Estimated by a model fitted to DFT

a Hf<sub>3</sub>Al<sub>3</sub>C<sub>5</sub>(0001)/Si(111) stack was studied in ML-r2SCAN+rVV10 (remark: this method failed a lab check: work of separation), where its work of separation per unit area equals 3.01 J/m2.

Within ML-r2SCAN+rVV10, Au(001) in contact with NiSi(210) (MnP structure) (remark: this method has passed no lab check, and failed one on pairs that react) is found to have an interface separation energy of 2.69 J/m2.

Within ML-r2SCAN+rVV10, Pnma SrCO3(101) on Fm-3m KCl(100) is found to have a work of separation per unit area of 0.3 J/m2.

a Tl<sub>2</sub>O(0001)/SrMg<sub>2</sub>Sb<sub>2</sub>(0001) stack was studied in ML-r2SCAN+rVV10, where its work of separation per unit area equals 0.44 J/m2.

a SrMg(111)/YPd<sub>3</sub>(111) stack was studied in ML-r2SCAN+rVV10, where its work of separation per unit area equals 2.62 J/m2.

a Cr<sub>2</sub>O<sub>3</sub>(01-12)/CaSb<sub>2</sub>O<sub>6</sub>(10-12) stack was studied in ML-r2SCAN+rVV10, where its work of separation per unit area equals 1.72 J/m2.

R-3m LiPb(10-11) on I-42d SiO2(110) was studied in ML-r2SCAN+rVV10 (remark: this method failed a lab check: work of separation), where its work of separation per unit area equals 2.21 J/m2.

Within ML-r2SCAN+rVV10, P4/nmm CaHCl(001) on I41/a BaMoO4(112) is found to have a work of separation per unit area of 0.6 J/m2.

Within ML-r2SCAN+rVV10, Pm-3m AuZn(110) on Cmcm FeAl6(100) is found to have a work of separation per unit area of 2.25 J/m2.

a SnSe<sub>2</sub>(0001)/CdF<sub>2</sub>(111) stack was studied in ML-r2SCAN+rVV10, where its work of separation per unit area equals 0.38 J/m2.

Within ML-r2SCAN+rVV10, NiAl(110) on B2O3(01−11) (trigonal boria structure) (remark: this method failed a lab check: a work of adhesion's change between two substrates) is found to have an interface separation energy of 0.54 J/m2.

Within ML-r2SCAN+rVV10, a hexagonal YSi<sub>2</sub>(10-11)/VH<sub>2</sub>(110) stack is found to have a work of separation per unit area of 1.89 J/m2.

Within ML-r2SCAN+rVV10, a t-HfO<sub>2</sub>(001)/PdS<sub>2</sub>(001) stack is found to have a work of separation per unit area of 0.33 J/m2.

Ti(0001) in contact with Ta<sub>2</sub>C(0001) (anti-CdI2 structure) was studied in ML-r2SCAN+rVV10 (remark: this method has passed no lab check, and failed one on pairs that react), where its interface separation energy equals 5.1 J/m2.

Within ML-r2SCAN+rVV10, a SnO(001)/Ba<sub>3</sub>GeO(010) stack is found to have a work of separation per unit area of 0.48 J/m2.

Within ML-r2SCAN+rVV10, a Fe(110)/Y<sub>2</sub>BiO<sub>2</sub>(103) stack is found to have a work of separation per unit area of 2.21 J/m2.

Within ML-r2SCAN+rVV10, Hf(0001) on KTaO3(110) (cubic perovskite structure) (remark: this method failed a lab check: a work of adhesion's change between two substrates) is found to have an interface separation energy of 2.29 J/m2.

Within ML-r2SCAN+rVV10, a Cu<sub>2</sub>ZnSnS<sub>4</sub>(001)/Ba<sub>3</sub>GeO(010) stack is found to have a work of separation per unit area of 1.81 J/m2.

an ErMg(111)/GaP(110) stack was studied in ML-r2SCAN+rVV10 (remark: this method failed a lab check: work of separation), where its work of separation per unit area equals 2.33 J/m2.

Within ML-r2SCAN+rVV10, P42/n Zr3Ge(100) on P42/nmc Zn3P2(001) (remark: this method failed a lab check: work of separation) is found to have a work of separation per unit area of 2.78 J/m2.

Within ML-r2SCAN+rVV10, a MoSi<sub>2</sub>(110)/Li<sub>3</sub>As(10-10) stack (remark: this method failed a lab check: work of separation) is found to have a work of separation per unit area of 1.34 J/m2.

a LaCd(100)/TaIr<sub>3</sub>(111) stack was studied in ML-r2SCAN+rVV10, where its work of separation per unit area equals 3.47 J/m2.

a MgPd(111)/VH<sub>2</sub>(111) stack was studied in ML-r2SCAN+rVV10, where its work of separation per unit area equals 2.09 J/m2.

a Re(10-11)/HfS<sub>2</sub>(0001) stack was studied in ML-r2SCAN+rVV10 (remark: this method failed a lab check: work of separation), where its work of separation per unit area equals 1.34 J/m2.

a FeSi(100)/NaI(110) stack was studied in ML-r2SCAN+rVV10, where its work of separation per unit area equals 0.72 J/m2.

a Ta(110)/NbAs<sub>2</sub>(20-1) stack was studied in ML-r2SCAN+rVV10, where its work of separation per unit area equals 4.69 J/m2.

Within ML-r2SCAN+rVV10, a Tm(0001)/LaOS(201) stack (remark: this method failed a lab check: work of separation) is found to have a work of separation per unit area of 2.89 J/m2.

I-43d Cu15Si4(100) on R32 Ni3Se2(10-11) was studied in ML-r2SCAN+rVV10, where its work of separation per unit area equals 1.67 J/m2.

Within ML-r2SCAN+rVV10, P-3m1 Ti2O(0001) on Cmcm Pd3Te2(110) is found to have a work of separation per unit area of 4.16 J/m2.

Cu(111) in contact with Mo-ended Mo<sub>2</sub>B(001) (CuAl2 structure) was studied in ML-r2SCAN+rVV10 (remark: this method has passed no lab check, and failed one on pairs that react), where its interface separation energy equals 4.02 J/m2.

an Ir(110)/La<sub>10</sub>Si<sub>8</sub>O<sub>3</sub>(10-10) stack was studied in ML-r2SCAN+rVV10, where its work of separation per unit area equals 4.08 J/m2.

a Hf<sub>3</sub>AlN(001)/V<sub>3</sub>B<sub>2</sub>(201) stack was studied in ML-r2SCAN+rVV10, where its work of separation per unit area equals 3.99 J/m2.